Approximate values from a learned model

We ran ML-r²SCAN on U<sub>12</sub>Cu<sub>6</sub>Al (Im-3, #204) and found that its ΔE<sub>f</sub> is 0.1 eV atom⁻¹.

When amorphous (Ta<sub>2</sub>O<sub>5</sub>)<sub>0.6</sub>(Ga<sub>2</sub>O<sub>3</sub>)<sub>0.24</sub>(Bi<sub>2</sub>O<sub>3</sub>)<sub>0.16</sub> is calculated with ML-r²SCAN+rVV10 (remark: a learned potential made the glass), the density ρ is 7.3 g cm⁻³.